Estimated by a model fitted to DFT

ML-r2SCAN+rVV10 run on Sr2Ta2O7(010) covered by NdScO3(100) finished: work of interfacial separation = 1.29 J/m²
ML-r2SCAN+rVV10 run on Ni3C(01-12) covered by LuMg(110) finished: work of interfacial separation = 4.08 J/m²
ML-r2SCAN+rVV10 run on YAlO3(100) covered by CaCN2(01-12) finished: work of interfacial separation = 1.64 J/m²
ML-r2SCAN+rVV10 run on LaZn(100) covered by W2C(010) finished: work of interfacial separation = 3.7 J/m²
ML-r2SCAN+rVV10 run on P4/mmm TiAlN2(001) [rock salt (100)] on Fd-3m LaMg2(100) finished: work of interfacial separation = 1.4 J/m²
ML-r2SCAN+rVV10 run on NaCl(110) covered by P2O5(100) finished: work of interfacial separation = 0.25 J/m²
ML-r2SCAN+rVV10 run on Im-3m Li(110) on I4/mmm Ba3In2O6(001) (remark: this method failed a lab check: work of separation) finished: work of interfacial separation = 1.06 J/m²
ML-r2SCAN+rVV10 run on Au(111) in contact with Ti2N(111) (anti-rutile type) (remark: this method has passed no lab check, and failed one on pairs that react) finished: work of separation (WoS) = 2.59 J/m²
ML-r2SCAN+rVV10 run on MgB2(0001) covered by MoSi2(001) finished: work of interfacial separation = 3.62 J/m²
ML-r2SCAN+rVV10 run on YTaO4(001) covered by Cu3TaS4(110) finished: work of interfacial separation = 0.76 J/m²
ML-r2SCAN+rVV10 run on Sn(101) covered by TaGe2(0001) finished: work of interfacial separation = 1.76 J/m²
ML-r2SCAN+rVV10 run on 4H SiC(0001)A covered by Y2C(0001) (remark: this method failed a lab check: work of separation) finished: work of interfacial separation = 3.64 J/m²
ML-r2SCAN+rVV10 run on AlGaN2(010) [wurtzite (10-10)] covered by LaCuO2(01-12) finished: work of interfacial separation = 1.34 J/m²
ML-r2SCAN+rVV10 run on P21/c MoO2(010) on P63/mmc Ti2GaN(0001) finished: work of interfacial separation = 4.35 J/m²
ML-r2SCAN+rVV10 run on Y2SiO5(11-1) covered by SrCaGe(001) finished: work of interfacial separation = 1.16 J/m²
ML-r2SCAN+rVV10 run on RhSi(110) covered by ZrRu(110) finished: work of interfacial separation = 4.24 J/m²
ML-r2SCAN+rVV10 run on ZnGeN2(010) covered by ScGe(111) (remark: this method failed a lab check: work of separation) finished: work of interfacial separation = 1.91 J/m²
ML-r2SCAN+rVV10 run on CdTe(110) covered by TaNi3(010) (remark: this method failed a lab check: work of separation) finished: work of interfacial separation = 2.08 J/m²
ML-r2SCAN+rVV10 run on C2/m NbAs2(001) on I4/mmm ZrH2(101) finished: work of interfacial separation = 2.32 J/m²
ML-r2SCAN+rVV10 run on Fe(110) in contact with NbO(110) (niobium monoxide type) (remark: this method has passed no lab check, and failed one on pairs that react) finished: work of separation (WoS) = 3.51 J/m²
ML-r2SCAN+rVV10 run on Ba2ZrO4(001) covered by Be(0001) (remark: this method failed a lab check: work of separation) finished: work of interfacial separation = 0.67 J/m²
ML-r2SCAN+rVV10 run on orthorhombic CsPbBr3(010) covered by Hf5Ge3(10-10) (remark: this method failed a lab check: work of separation) finished: work of interfacial separation = 1.81 J/m²
ML-r2SCAN+rVV10 run on P63/mmc Nb2GaC(0001) on F-43m SiC(110) (remark: this method failed a lab check: work of separation) finished: work of interfacial separation = 4.32 J/m²
ML-r2SCAN+rVV10 run on ZnRh2O4(100) covered by InAs(100) finished: work of interfacial separation = 2.47 J/m²